ML-r²SCAN+rVV10 with HSE06 band edges predicts that Au(111) on SrHfO3(001) (orthorhombic perovskite structure) has a Schottky barrier height for electrons of 2.86 eV.
ML-r²SCAN+rVV10 with HSE06 band edges gives Ga(010) on ZnWO4(010) (wolframite structure) a Schottky barrier height for electrons of 0.47 eV.
ML-r²SCAN+rVV10 with HSE06 band edges predicts that C (110) (diamond type) with a Rh (111) overlayer has a Schottky barrier height for electrons of 4.16 eV.
ML-r²SCAN+rVV10 with HSE06 band edges gives HfO2 (100) (polar orthorhombic hafnia type) with a Cu3Au (111) overlayer a Schottky barrier height for electrons of 1.94 eV.
ML-r²SCAN+rVV10 with HSE06 band edges predicts that CuAu(101) on BaO-ended BaTiO3(001) (cubic perovskite structure) has a Schottky barrier height for electrons of 2.41 eV.
ML-r²SCAN+rVV10 with HSE06 band edges gives rhombohedral perovskite-structured LaAlO3 (10−10) with an Au (111) overlayer a Schottky barrier height for electrons of 2.56 eV.
ML-r²SCAN+rVV10 with HSE06 band edges gives C (111) (diamond type) with a Pt (111) overlayer a Schottky barrier height for electrons of 3.94 eV.
ML-r²SCAN+rVV10 with HSE06 band edges gives Pb(111) on BaO-ended BaZrO3(001) (cubic perovskite structure) a Schottky barrier height for electrons of 1.97 eV.
ML-r²SCAN+rVV10 with HSE06 band edges gives scheelite-structured SrMoO4 (001) with an Au (001) overlayer a Schottky barrier height for electrons of 1.52 eV.
ML-r²SCAN+rVV10 with HSE06 band edges predicts that orthorhombic perovskite-structured SrHfO3 (001) with a Sr (111) overlayer has a Schottky barrier height for electrons of 0.89 eV.
ML-r²SCAN+rVV10 with HSE06 band edges predicts that rock salt-structured LiCl (110) with an Ir (001) overlayer has a Schottky barrier height for electrons of 4.06 eV.
ML-r²SCAN+rVV10 with HSE06 band edges gives Hf-terminated orthorhombic perovskite-structured SrHfO3 (010) with a Bi (0001) overlayer a Schottky barrier height for electrons of 3.12 eV.
ML-r²SCAN+rVV10 with HSE06 band edges predicts that Ca-terminated orthorhombic perovskite-structured CaSnO3 (010) with an Au (001) overlayer has a Schottky barrier height for electrons of 1.45 eV.
ML-r²SCAN+rVV10 with HSE06 band edges gives TiAl(101) on MgTiO3(0001) (ilmenite structure) a Schottky barrier height for electrons of 0.56 eV.
ML-r²SCAN+rVV10 with HSE06 band edges predicts that B-type pentoxide-structured Ta2O5 (110) with a Rh (111) overlayer has a Schottky barrier height for electrons of 2.14 eV.
ML-r²SCAN+rVV10 with HSE06 band edges gives Sb(0001) on V2O5(001) (shcherbinaite structure) a Schottky barrier height for electrons of 0.54 eV.
ML-r²SCAN+rVV10 with HSE06 band edges gives cubic perovskite-structured KTaO3 (110) with a NiAl (110) overlayer a Schottky barrier height for electrons of -0.42 eV.
ML-r²SCAN+rVV10 with HSE06 band edges predicts that Ir(111) on Ta3N5(110) (pseudobrookite structure) has a Schottky barrier height for electrons of 0.78 eV.
ML-r²SCAN+rVV10 with HSE06 band edges gives M′-fergusonite-structured YTaO4 (010) with an Ir (111) overlayer a Schottky barrier height for electrons of 1.60 eV.
ML-r²SCAN+rVV10 with HSE06 band edges gives fluorite-structured CaF2 (111) with a Cr (110) overlayer a Schottky barrier height for electrons of 3.03 eV.
ML-r²SCAN+rVV10 with HSE06 band edges gives rock salt-structured MgO (001) with an Os (0001) overlayer a Schottky barrier height for electrons of 4.27 eV.
ML-r²SCAN+rVV10 with HSE06 band edges gives Sr-terminated orthorhombic perovskite-structured SrHfO3 (010) with a Pd (001) overlayer a Schottky barrier height for electrons of 3.06 eV.
ML-r²SCAN+rVV10 with HSE06 band edges gives Al2O3 (01−12) (corundum type) with a CuPd (110) overlayer a Schottky barrier height for electrons of 4.45 eV.
ML-r²SCAN+rVV10 with HSE06 band edges predicts that ZrO2 (110) (polar orthorhombic hafnia type) with a CuZn (110) overlayer has a Schottky barrier height for electrons of 2.05 eV.
ML-r²SCAN+rVV10 with HSE06 band edges gives orthorhombic perovskite-structured LaGaO3 (120) with a Ru (0001) overlayer a Schottky barrier height for electrons of 2.49 eV.
ML-r²SCAN+rVV10 with HSE06 band edges predicts that spinel-structured MgGa2O4 (001) with an Ir (111) overlayer has a Schottky barrier height for electrons of 2.08 eV.
ML-r²SCAN+rVV10 with HSE06 band edges predicts that monoclinic tungsten trioxide-structured WO3 (010) with a Sn (100) overlayer has a Schottky barrier height for electrons of 0.01 eV.
ML-r²SCAN+rVV10 with HSE06 band edges gives valentinite-structured Sb2O3 (100) with a Rh (111) overlayer a Schottky barrier height for electrons of 1.46 eV.
ML-r²SCAN+rVV10 with HSE06 band edges predicts that scheelite-structured LiYF4 (101) with a Mo (110) overlayer has a Schottky barrier height for electrons of 3.72 eV.
ML-r²SCAN+rVV10 with HSE06 band edges predicts that Si3N4 (10−10) (β-silicon nitride type) with a CuAu (101) overlayer has a Schottky barrier height for electrons of 3.92 eV.
ML-r²SCAN+rVV10 with HSE06 band edges gives Pt(111) on YAlO3(100) (orthorhombic perovskite structure) a Schottky barrier height for electrons of 4.06 eV.
ML-r²SCAN+rVV10 with HSE06 band edges gives monazite-structured LaPO4 (010) with a Zn (0001) overlayer a Schottky barrier height for electrons of 3.33 eV.